rhombohedral Rh₃IrB₃ (rhodium iridium boride) (R3̄, rhombohedral) was studied in ML-r²SCAN, where its best-axis ρλ equals 14 ×10⁻¹⁶ Ω m².
orthorhombic Ce₃In₆BiSe₂ (cerium indium bismuth selenide) (Fddd, orthorhombic) was studied in ML-r²SCAN, where its best-axis ρλ equals 25 ×10⁻¹⁶ Ω m².